Compound	Symmetry	System	Functional	Phonon thermal conductivity parallel to c [W/mK]
SrZn3(CO3)4	R32	at 300 K	ML-r2SCAN	1.96
CdBe2S3	Cc	at 300 K	ML-r2SCAN	9.7
CuPtRhS4	Imma	at 300 K	ML-r2SCAN	16.6
LiBaSb	P4/nmm	at 300 K	ML-r²SCAN+rVV10	2.24